# Neural-network predictions (not simulated directly)

[ML-r²SCAN with HSE06 band edges] Ta2Si on top of H-terminated diamond(111) (remark: this method failed a lab check): Ec − EF at the interface = 4.75 eV